Machine-learning estimates, not calculations

Formula	Space group	Case	Theory	Binding energy associated with Cd_Sc(-1) + Si_O(+6) → Cd_Sc–Si_O(+5) [eV]
cubic Sc2O3	Ia-3	complex of substitutional Cd on the Sc site and a single Si atom replacing O at nearest-neighbour separation	surrogate HSE06	2.47